None of the values below was calculated or measured; each is a machine-learned estimate of what the named method would yield. Some random noise has been added.

Here the film-substrate work of separation (including relaxation, with the impurity remaining on the surface where it is more stable) for an interface holding N at a dose of 5.7e14 cm^-2 between Ni(001) and HfO2(-111) (baddeleyite structure) (remark: not checked against measurements) is given by surrogate r2SCAN as 0.6 J/m2.
For a system consisting of Al3Sc(111) on C49-type TiSi2(001) with C at 1/2 monolayer coverage where the two meet (remark: not checked against measurements), the surrogate r2SCAN relaxed separation work is about 2.0 J/m2.
What does surrogate r2SCAN give for the interfacial work of separation of the Au(001)/Al-ended 211 MAX-type Nb2AlC(0001) boundary decorated with F at 0.42 monolayer coverage (remark: not checked against measurements)? about 1.4 J/m2.
Next is ZnF2(110) (rutile structure) coated with Au(001), with Cl at a coverage of 0.58 ML at the boundary (remark: this method failed a lab check: a work of adhesion's change between two substrates), where surrogate r2SCAN+rVV10 puts the interfacial work of separation at 0.3 J/m2.
In surrogate r2SCAN+rVV10, the impurity-modified work of separation associated with Ba(110) deposited over F at an areal density of 14.2 nm^-2 on TiC(110) (rock salt structure) (remark: this method has passed no lab check, and failed one on pairs that react) is about 1.34 J/m2.
We consider Cd(0001)/HfO2(001) (baddeleyite structure) with a sheet density of 1.3e15 F atoms per cm² between film and substrate (remark: not checked against measurements), for which the surrogate r2SCAN relaxed interfacial work of separation is 1.46 J/m2.
We report the surrogate r2SCAN+rVV10 interfacial work of separation for the interface between Cu(111) and baddeleyite-type HfO2(-111) containing 4.6 atoms of O per square nanometre (remark: this method failed a lab check: a work of adhesion's change between two substrates) as 1.66 J/m2.
For the Tl(0001)/SnO2-ended cubic perovskite-type BaSnO3(001) boundary decorated with F at an areal density of 2.9 nm^-2 (remark: this method failed a lab check: a work of adhesion's change between two substrates), the work of separation (relaxed separated slabs minus the joined interface, per unit area, with the impurity on its preferred side) expected from surrogate r2SCAN+rVV10 is 1.30 J/m².
For an overlayer of Co(0001) on Ta3N5(011) (pseudobrookite structure) with an amount of H equivalent to 0.71 ML at the buried interface (remark: this method failed its lab check), we find the surrogate r2SCAN+rVV10 interfacial work of separation (both surfaces relaxed, impurity retained by the one that binds it more strongly) to be 0.7 J/m².
The surrogate r2SCAN+rVV10 value of the separation energy per unit area (after relaxation, impurity kept on the side that minimizes the energy) for AgMg(110) deposited over 12.3 atoms/nm² of F on Mg-ended aluminium diboride-type MgB2(0001) (remark: this method has passed no lab check, and failed one on pairs that react) is 0.6 J/m2.
Method: surrogate r2SCAN+rVV10; property: relaxed adhesion energy (work per area to split the interface, minimized over which surface keeps the impurity); structure: Sr(111) on Al-ended V2AlC(0001) (211 MAX structure) with 7.8e14 H atoms per square centimetre trapped beneath the film (remark: this method has passed no lab check, and failed one on pairs that react); value: 0.8 J/m2.
What does surrogate r2SCAN+rVV10 give for the relaxed work of separation of an overlayer of Tl(0001) on B-ended aluminium diboride-type TaB2(0001) with an amount of C equivalent to 1.43 ML at the buried interface (remark: this method has passed no lab check, and failed one on pairs that react)? 0.58 J/m².
What does surrogate r2SCAN+rVV10 give for the relaxed adhesion energy (work per area to split the interface, minimized over which surface keeps the impurity) of Al(001) on ζ-Fe2N-type Mo2C(110) with 6.7 O atoms per square nanometre between them (remark: this method has passed no lab check, and failed one on pairs that react)? 2.9 J/m².
The surrogate r2SCAN+rVV10 work of adhesion (energy per area to part the interface into relaxed surfaces, leaving the impurity where the energy is lower) for the In(101)/caesium chloride-type RuSi(110) interface with 1.4e15 atoms/cm² of Cr (remark: this method has passed no lab check, and failed one on pairs that react) is 3.27 J/m2.
The film-substrate work of separation (including relaxation, with the impurity remaining on the surface where it is more stable) for a film of Au(111) on Re-ended ReB2(0001) (rhenium diboride structure) with S impurities at 9.8e14 cm⁻² at the interface (remark: this method has passed no lab check, and failed one on pairs that react), according to surrogate r2SCAN+rVV10, is 0.5 J/m².
